Surrogate-model predictions

formula	theory	remark	work of separation (WoS) [J/m^2]
cubic YZn(100)/tetragonal MoO₂(001) junction	ML-predicted r2SCAN+rVV10	-	3.91
monoclinic LaTaO₄(100)/tetragonal AlInP₂(112) [zincblende (110)] junction	ML-predicted r2SCAN+rVV10	-	1.23
P-3m1 MgI2(0001) on Fm-3m K2Te(111)	ML-predicted r2SCAN+rVV10	-	0.15
monoclinic BiVO₄(010)/tetragonal K₂PdCl₄(001) junction	ML-predicted r2SCAN+rVV10	-	0.23
cubic CdF₂(110)/orthorhombic RuAs₂(010) junction	ML-predicted r2SCAN+rVV10	-	0.79
hexagonal Co(101̄0)/hexagonal Zr(0001) junction	ML-predicted r2SCAN+rVV10	-	4.52
hexagonal Be(101̄0)/orthorhombic AgCu₂PS₄(010) junction	ML-predicted r2SCAN+rVV10	this method failed a lab check: work of separation	1.23
hexagonal LiPd(101̄0)/orthorhombic CaZrO₃(001) junction	ML-predicted r2SCAN+rVV10	this method failed a lab check: work of separation	1.37